ML estimates:

We ran ML-r2SCAN+D3 on amorphous arsenic-selenium-sulfur (38 at.% As, 17 at.% Se and 45 at.% S) (remark: a learned potential made the glass) and found that its formation energy E$_f$ is -0.04 eV per atom. We ran ML-r2SCAN+D3 on amorphous germanium-antimony-tellurium (3 at.% Ge, 27 at.% Sb and 70 at.% Te) (remark: a learned potential made the glass) and found that its formation energy E$_f$ is 0.02 eV per atom. When amorphous Sb49La36Sr15 oxynitride with 23% N is calculated with ML-DFT (r2SCAN) (remark: a learned potential made the glass), the formation energy E$_f$ is -2.18 eV per atom. We ran ML-r2SCAN+D3 on amorphous Si11Sb9Se56Te24 (remark: a learned potential made the glass) and found that its formation energy E$_f$ is -0.12 eV per atom. When amorphous silicon-selenium (47 at.% Si and 53 at.% Se) is calculated with ML-r2SCAN+D3 (remark: a learned potential made the glass), the formation energy E$_f$ is -0.29 eV per atom. We ran ML-DFT (r2SCAN) on amorphous Sb77La15Ti8 oxynitride with 20% N (remark: a learned potential made the glass) and found that its formation energy E$_f$ is -1.78 eV per atom. We ran ML-DFT (r2SCAN) on amorphous Y54Al40Si6 oxide (remark: a learned potential made the glass) and found that its formation energy E$_f$ is -3.46 eV per atom. When amorphous silicon-arsenic-antimony (82 at.% Si, 9 at.% As and 9 at.% Sb) is calculated with ML-r2SCAN+D3 (remark: a learned potential made the glass), the formation energy E$_f$ is -0.32 eV per atom. When amorphous germanium-arsenic-selenium (17 at.% Ge, 16 at.% As and 67 at.% Se) is calculated with ML-r2SCAN+D3 (remark: a learned potential made the glass), the formation energy E$_f$ is -0.10 eV per atom. When amorphous germanium-silicon-antimony-tellurium (6 at.% Ge, 11 at.% Si, 42 at.% Sb and 41 at.% Te) is calculated with ML-r2SCAN+D3 (remark: a learned potential made the glass), the formation energy E$_f$ is 0.05 eV per atom. When amorphous arsenic-antimony-selenium (14 at.% As, 13 at.% Sb and 73 at.% Se) is calculated with ML-r2SCAN+D3 (remark: a learned potential made the glass), the formation energy E$_f$ is -0.02 eV per atom. When a-La$_{21.2}$Si$_{18}$Ti$_{1.6}$O$_{35.5}$N$_{23.7}$ is calculated with ML-DFT (r2SCAN) (remark: a learned potential made the glass), the formation energy E$_f$ is -2.58 eV per atom. When a-Ge$_{27}$Y$_{12.1}$O$_{38.4}$N$_{22.5}$ is calculated with ML-DFT (r2SCAN) (remark: a learned potential made the glass), the formation energy E$_f$ is -1.95 eV per atom. We ran ML-DFT (r2SCAN) on a-La$_{18.7}$Si$_{17.5}$Y$_{2.7}$O$_{48.8}$N$_{12.2}$ (remark: a learned potential made the glass) and found that its formation energy E$_f$ is -3.00 eV per atom. We ran ML-DFT (r2SCAN) on a-Al$_{22.6}$Ge$_{17.8}$O$_{39.9}$N$_{19.7}$ (remark: a learned potential made the glass) and found that its formation energy E$_f$ is -2.06 eV per atom. We ran ML-DFT (r2SCAN) on a-La$_{20.7}$Si$_{18.6}$Sr$_{2.1}$O$_{35.2}$N$_{23.4}$ (remark: a learned potential made the glass) and found that its formation energy E$_f$ is -2.56 eV per atom. When amorphous Sb9Ge4Te75Se12 is calculated with ML-r2SCAN+D3 (remark: a learned potential made the glass), the formation energy E$_f$ is 0.06 eV per atom. We ran ML-DFT (r2SCAN) on a-Si$_{17.2}$Al$_{16.8}$Y$_{3.4}$O$_{58.9}$N$_{3.8}$ (remark: a learned potential made the glass) and found that its formation energy E$_f$ is -2.95 eV per atom. When a-Ti$_{23}$Sc$_{5.8}$Si$_{5.5}$O$_{65.7}$ is calculated with ML-DFT (r2SCAN) (remark: a learned potential made the glass), the formation energy E$_f$ is -2.97 eV per atom. When amorphous silicon-arsenic-tellurium-sulfur (12 at.% Si, 52 at.% As, 13 at.% Te and 23 at.% S) is calculated with ML-r2SCAN+D3 (remark: a learned potential made the glass), the formation energy E$_f$ is -0.08 eV per atom. We ran ML-r2SCAN+D3 on amorphous antimony-tellurium (37 at.% Sb and 63 at.% Te) (remark: a learned potential made the glass) and found that its formation energy E$_f$ is 0.00 eV per atom. When amorphous chromium-germanium-silicon-tellurium-selenium (9 at.% Cr, 31 at.% Ge, 14 at.% Si, 19 at.% Te and 27 at.% Se) is calculated with ML-r2SCAN+D3 (remark: a learned potential made the glass), the formation energy E$_f$ is -0.15 eV per atom. We ran ML-r2SCAN+D3 on amorphous tin-silicon-arsenic-selenium (12 at.% Sn, 24 at.% Si, 12 at.% As and 52 at.% Se) (remark: a learned potential made the glass) and found that its formation energy E$_f$ is -0.25 eV per atom. When a-Sr$_{18.7}$Si$_{15}$Mg$_{11.9}$O$_{41.9}$N$_{12.5}$ is calculated with ML-DFT (r2SCAN) (remark: a learned potential made the glass), the formation energy E$_f$ is -2.58 eV per atom. When amorphous As8Si7S85 is calculated with ML-r2SCAN+D3 (remark: a learned potential made the glass), the formation energy E$_f$ is -0.11 eV per atom. We ran ML-r2SCAN+D3 on amorphous gallium-silicon-sulfur (6 at.% Ga, 10 at.% Si and 84 at.% S) (remark: a learned potential made the glass) and found that its formation energy E$_f$ is -0.21 eV per atom. We ran ML-DFT (r2SCAN) on amorphous Sb74Al26 oxynitride with 39% N (remark: a learned potential made the glass) and found that its formation energy E$_f$ is -1.37 eV per atom. We ran ML-DFT (r2SCAN) on amorphous Y60Ge40 oxide (remark: a learned potential made the glass) and found that its formation energy E$_f$ is -3.06 eV per atom. We ran ML-r2SCAN+D3 on amorphous germanium-tellurium-selenium (23 at.% Ge, 18 at.% Te and 59 at.% Se) (remark: a learned potential made the glass) and found that its formation energy E$_f$ is -0.10 eV per atom. When a-Si$_{18.5}$Al$_{13.1}$Y$_{4.7}$O$_{63.7}$ is calculated with ML-DFT (r2SCAN) (remark: a learned potential made the glass), the formation energy E$_f$ is -3.10 eV per atom. We ran ML-r2SCAN+D3 on amorphous gallium-indium-germanium-sulfur (12 at.% Ga, 2 at.% In, 40 at.% Ge and 46 at.% S) (remark: a learned potential made the glass) and found that its formation energy E$_f$ is -0.25 eV per atom. We ran ML-DFT (r2SCAN) on a-Ge$_{30.7}$Ti$_{2.7}$O$_{66.7}$ (remark: a learned potential made the glass) and found that its formation energy E$_f$ is -2.17 eV per atom.